ML estimates for known or invented materials:

We ran ML-r²SCAN on O in Al at 650 K and found that its free energy of segregation to grain boundaries is -0.31 eV.
When amorphous Ge54As29Te17 is calculated with ML-HSE (remark: a learned potential made the glass), the estimated gap without tail states is 1.39 eV.
When Cr6Ge2PbO12 in Ama2 is calculated with ML-GW (G0W0@r2SCAN), the estimated band gap is 3.14 eV.
When Ni2Ag3O4 in P63/mmc is calculated with ML-HSE, the estimated band gap is 0.00 eV.
We ran ML-r2SCAN+rVV10 with HSE06 band edges on BeSe(110)/Sr2Si(100) and found that its valence offset (film less substrate) is -2.56 eV.
We ran ML-r²SCAN on amorphous 92.5SiO2·7.5Ta2O5 (remark: a learned potential made the glass) and found that its formation energy is -2.93 eV/atom.
When the single-layer PtTe2/NbC(100) interface is calculated with ML-r2SCAN+rVV10, the unrelaxed work of separation is 0.88 J/m².
We ran ML-HSE on the (001) surface of Na3LiHf12Tl2N18 in Pbca (from the bulk band edges) and found that its ionization potential is 3.66 eV.
When amorphous 69.1TiO2·16SrO·6.4Al2O3·8.5HfO2 is calculated with ML-r2SCAN with HSE06's shift (remark: a learned potential made the glass; this method failed a lab check), the estimated Tauc gap is 4.24 eV.
We ran ML-r²SCAN on Pd3H2 in P-3m1 and found that its plasma frequency is 5.61 eV.
When a dilute In solute in Sn in I41/amd is calculated with ML-r²SCAN, the heat of solution from its element is 0.16 eV.
We ran ML-r²SCAN on the NiCeKS3(170) surface in Cmcm and found that its ionization potential is 4.04 eV.